Machine-learning estimates, not calculations

According to ML-predicted r2SCAN+rVV10, TiSi2(010) [Fddd] on monoclinic As2Te3(001) (remark: this method failed a lab check: work of separation) has an interface separation energy of 1.1 J m-2.
According to ML-predicted r2SCAN+rVV10, rhombohedral Ge4As2Te7(0001) on SiO2(001) [P4_12_12] has an interface separation energy of 0.6 J m-2.
According to ML-predicted r2SCAN+rVV10, hexagonal NbN(10-10) on cubic TbNiSb(100) (remark: this method failed a lab check: work of separation) has an interface separation energy of 1.9 J m-2.
At the ML-predicted r2SCAN+rVV10 level, P-4m2 CdZnTe2(100) [zincblende (110)] on Pm-3m KHgF3(100) shows an interface separation energy of 1.1 J m-2.
At the ML-predicted r2SCAN+rVV10 level, hexagonal Sc5Si3(0001) on hexagonal ZnS(0001)A (remark: this method failed a lab check: work of separation) shows an interface separation energy of 2.3 J m-2.
According to ML-predicted r2SCAN+rVV10, tetragonal TiAl(110) on orthorhombic YGe(001) has an interface separation energy of 2.1 J m-2.
At the ML-predicted r2SCAN+rVV10 level, P6/mmm LaCu2(10-11) on Pbam Y4C5(010) shows an interface separation energy of 2.2 J m-2.
At the ML-predicted r2SCAN+rVV10 level, cubic ZnS(110) on orthorhombic YFeO3(110) shows an interface separation energy of 0.8 J m-2.
At the ML-predicted r2SCAN+rVV10 level, P4/nmm CaHI(001) on P42/nmc ZrO2(001) shows an interface separation energy of 0.2 J m-2.
At the ML-predicted r2SCAN+rVV10 level, cubic HoTl(110) on cubic GeTe(110) (remark: this method failed a lab check: work of separation) shows an interface separation energy of 1.4 J m-2.
According to ML-predicted r2SCAN+rVV10, perovskite SrBiO3(10-1) on orthorhombic BiInO3(010) has an interface separation energy of 1.9 J m-2.
According to ML-predicted r2SCAN+rVV10, Pca21 ZrO2(110) on Pnma YFeO3(100) has an interface separation energy of 2.4 J m-2.
At the ML-predicted r2SCAN+rVV10 level, orthorhombic Cr3C2(001) on hexagonal Ni3N(0001) shows an interface separation energy of 4.7 J m-2.
According to ML-predicted r2SCAN+rVV10, tetragonal TiAl(110) on trigonal CaZn2As2(10-11) (remark: this method failed a lab check: work of separation) has an interface separation energy of 1.5 J m-2.
According to ML-predicted r2SCAN+rVV10, CsCl-type TmTl(111) on rhombohedral MgTiO3(0001) (remark: this method failed a lab check: work of separation) has an interface separation energy of 2.2 J m-2.
According to ML-predicted r2SCAN+rVV10, Cmcm NbB(010) on P42/mnm SnO2(100) (remark: this method failed a lab check: work of separation) has an interface separation energy of 3.9 J m-2.